Crystal & Symmetry & Method & Resistivity times mean free path [×10⁻¹⁶ Ω m²] \\
\hline
RhSnSb & F$\bar{4}$3m & ML-DFT-r2SCAN & 14 \\
Ti$_3$VZn$_4$ & Pmmm & ML-DFT-r2SCAN & 21 \\
Zn$_6$NbWAu$_8$ & P$\bar{4}$m2 & ML-r2SCAN+rVV10 & 14 \\
Sc$_{15}$V$_4$Si$_2$NiSn$_6$Pt$_2$ & Imm2 & ML-DFT-r2SCAN & 56 \\
Ni$_9$Cu$_2$Bi & P4/mmm & ML-DFT-r2SCAN & 13 \\
Ca2Pd6Si & Immm & ML-DFT-r2SCAN & 25 \\
CaTiCu & I4/mmm & ML-DFT-r2SCAN & 19 \\
Ba$_8$Ge$_2$PtRh & P422 & ML-DFT-r2SCAN & 82 \\
Al7In & Fm-3m & ML-DFT-r2SCAN & 7 \\
Co$_3$SnSi & R$\bar{3}$m & ML-DFT-r2SCAN & 20 \\
Sn$_2$PtGe$_3$ & Fmmm & ML-DFT-r2SCAN & 17 \\
La4AgTe12 & Cm & ML-DFT-r2SCAN & 41 \\